Estimated by a model fitted to DFT

1. HfO2 (Pca21), W on Hf's site next to W on Hf's site: ML-estimated DFT-HSE06 (remark: shallow levels aren't counted) donor level (+/0) above E_v 3.56 eV